Compound & Symmetry & System & Theory & Remark & Result \\
\hline
WSiOxNy glass (W:Si = 68:32, O:N = 85:15) & - & - & ML-r2SCAN+rVV10 & a learned potential made the glass & Young's modulus of elasticity 60 GPa \\
Nd5CuBi3 & P63/mcm & - & ML-r2SCAN+rVV10, quasi-harmonic to first order & - & average linear CTE at 300 K (r2SCAN) 13.0 ppm/°C \\
Ta3N4 & I-43d & - & ML-r²SCAN & - & estimated VBM–CBM gap 0.00 eV \\
triclinic Bi₆O₂₀P₄Pb & P1̄ & - & ML-HSE & - & static relative permittivity 37.8 \\
monoclinic Ga₄O₇Sr(100) & C2/c & from the bulk band edges & ML-HSE & - & valence band maximum below the vacuum level 7.08 eV \\
tetragonal BLaO₂S & P4mm & - & ML-HSE & - & ion-clamped dielectric constant 3.91 \\
rhombohedral Al₂C₃Hf₅ & R3̄m & neutral vacancy on the aluminum sublattice (V_Al), Al-rich limit & ML-r²SCAN & - & E_f 2.96 eV \\
rhombohedral CuHf₃Te₂Y₃ & R3 & - & ML-r²SCAN & - & shear modulus μ 45.9 GPa \\
TaRu/AlGaAs₂(110) stack & - & - & ML-r²SCAN & - & interface energy per unit area 0.61 J/m^2 \\
Cu2Sb on AlN(0001) & - & - & ML-r2SCAN with HSE06 band edges & this method failed a lab check & ΦBn 2.13 eV \\
tetragonal Pt₄Ta₁₁ & P4₂/mnm & - & ML-r²SCAN & - & bulk modulus 247 GPa \\
hexagonal zirconium & P6₃/mmc & single ruthenium impurity atom & ML-r²SCAN & - & solution energy referenced to the solute's elemental chemical potential 0.43 eV \\
orthorhombic Co₂GaNSr & Cmcm & (Ga_Co + Co_Ga) defect complex, charge: 0 & ML-r²SCAN & - & antisite pair formation energy (nearby sites) 1.45 eV \\
TiP2O7 & P21/c & neutral O vacancy, O-rich & ML-r²SCAN & - & E_f 4.26 eV \\
SrCrPt6RhAu6 & P-3m1 & - & ML-r²SCAN & - & estimated VBM–CBM gap 0.00 eV \\
orthorhombic BaO₇Te₂Zn & Ama2 & - & ML-r²SCAN & - & bulk modulus 88 GPa \\
I-42d CuGaS2(110) on Pca21 HfO2(110) & - & - & ML-r2SCAN+rVV10 with HSE06 band edges & - & VBO (film relative to the substrate) 2.90 eV \\
NaTaO₃(010) (orthorhombic perovskite structure)/Y(0001) interface & - & - & ML-r2SCAN+rVV10 with HSE06 band edges & - & ΦBn 0.04 eV \\
trigonal BeGa₂N₄Si & P3m1 & - & ML-HSE & - & estimated VBM–CBM gap 3.97 eV \\
orthorhombic Au₂BaCu₂S₃Se₃ & P2₁2₁2₁ & - & ML-r²SCAN & - & hole effective mass mh* 1.78 mₑ \\
junction between In₀.₈₁₂₅Ga₀.₁₈₇₅As₀.₉₃₇₅P₀.₀₆₂₅ and AlGaSb (68.75% Al) on a (001) AlAs₀.₃₇₅Sb₀.₆₂₅ substrate & - & - & ML-HSE06 with spin–orbit coupling & this method failed a lab check & CBO (second layer relative to the first layer) 1.15 eV \\
hexagonal As₃GaPS₁₆Sb₃ & P6₃/mmc & - & ML-DD-RSH-CAM & - & estimated VBM–CBM gap 2.54 eV \\
cubic AlCoF₆(211) & Fm3̄m & - & ML-r²SCAN & - & valence band maximum below the vacuum level 9.14 eV \\
ML MoSi₂N₄ in contact with Cu(100) & - & - & ML-r2SCAN+rVV10 with HSE06 band edges & this method failed a lab check & ΦBn 0.13 eV \\